| Compound | Space group | System | Functional | Remark | Result |
|---|---|---|---|---|---|
| In0.25Al0.75As0.6875Sb0.3125/In0.0625Al0.3125Ga0.625As heterojunction (substrate: AlAs(001)) | - | - | ML-HSE06+SOC | this method failed a lab check | hole barrier from the first layer into the second 0.40 eV |
| NdMgSi2 | I4_1/amd | - | ML-DFT-r2SCAN | - | bulk modulus 79 GPa |
| SiC(100) (F-43m)/MnTiO3(0001) (R-3) stack | - | - | ML-r2SCAN+rVV10 | this method failed a lab check | work of separation 2.48 J/m² |
| amorphous SiO2/HfO2 with a mixed-oxide dipole layer (50% B, 50% Dy) | - | - | ML-DFT-r2SCAN | a learned potential made the glass; this method failed a lab check; the HfO2 is largely crystalline | threshold shift -0.261 V |
| Ac2InN3 | C2/c | - | ML-DFT-r2SCAN | without LO-TO splitting | highest zone-center phonon frequency 657 cm⁻¹ |
| Ba4Hf8Sn7Ge3O38 | C2 | at 300 K | ML-DFT-r2SCAN | - | isotopically pure lattice thermal conductivity 2.45 W/(m K) |
| Fm-3m TbTe(100) on P3221 SiO2(10-10), fit 2 | - | - | ML-r2SCAN+rVV10 with HSE06 band edges | this method failed a lab check; 4f levels left out | electron barrier 2.80 eV |
| KTaO3/Y0.5La0.5ScO3 heterojunction (substrate: KNbO3(001)) | - | - | an ML model of a dielectric-dependent hybrid+SOC | this method failed a lab check | hole barrier from the first layer into the second -0.07 eV |
| BaSrZnWO6 | Cm | - | ML-DFT-HSE06 | - | electronic permittivity 4.20 |
| I41/a BaWO4(001) on Fm-3m LiF(100) | - | - | ML-r2SCAN+rVV10 with HSE06 band edges | - | valence offset (film less substrate) 1.55 eV |
| Mg2SSe | P-4m2 | - | ML-DFT-r2SCAN | - | shear modulus 19.5 GPa |
| Cd(0001) in contact with BeO(11−20) (wurtzite structure) | - | - | ML-r2SCAN+rVV10 with HSE06 band edges | - | electron barrier 4.54 eV |